Surrogate-model predictions

Within ML-predicted r2SCAN+rVV10, cubic antiperovskite Na₃OCl(100) grown on cubic CaS(100) is found to have a work of separation of 0.7 J/m².

inverse perovskite Ti₃AlN(110) grown on orthorhombic MoP₂(010) was studied in ML-predicted r2SCAN+rVV10, where its work of separation equals 4.14 J/m².

Fd-3m LaRu2(100) on Fd-3m YPt2(100) was studied in ML-predicted r2SCAN+rVV10, where its work of separation equals 4.13 J/m².

Within ML-predicted r2SCAN+rVV10, tetragonal HfSiS(001) grown on tetragonal NiSi₃P₄(102) (remark: this method failed a lab check: work of separation) is found to have a work of separation of 0.28 J/m².

cubic CoSi₂(111) grown on orthorhombic Si₂CN₄(100) was studied in ML-predicted r2SCAN+rVV10 (remark: this method failed a lab check: work of separation), where its work of separation equals 1.32 J/m².

monoclinic NdSe₂(100) grown on wurtzite-stannite Cu₂HgSiS₄(010) was studied in ML-predicted r2SCAN+rVV10, where its work of separation equals 0.37 J/m².

orthorhombic Sb₂S₃(101) grown on monoclinic InTaO₄(110) was studied in ML-predicted r2SCAN+rVV10, where its work of separation equals 0.41 J/m².

Within ML-predicted r2SCAN+rVV10, the Al₃Sc(111)/NbSi₂(0001) (C40 type) interface (remark: this method has passed no lab check, and failed one on pairs that react) is found to have a work of separation of 3.22 J/m².

Fd-3m ZrW2(111) on I4/mcm Zr2Si(001) was studied in ML-predicted r2SCAN+rVV10, where its work of separation equals 4.72 J/m².

cubic Cu₃NbSe₄(100) grown on tetragonal Cu₂CdGeSe₄(001) was studied in ML-predicted r2SCAN+rVV10, where its work of separation equals 0.82 J/m².

Within ML-predicted r2SCAN+rVV10, tetragonal Cu₂ZnGeSe₄(001) grown on layered perovskite Ca₃Ti₂O₇(100) is found to have a work of separation of 0.93 J/m².

Pnnm PtGe2(010) on P63/mmc Tc(10-11) was studied in ML-predicted r2SCAN+rVV10, where its work of separation equals 3.57 J/m².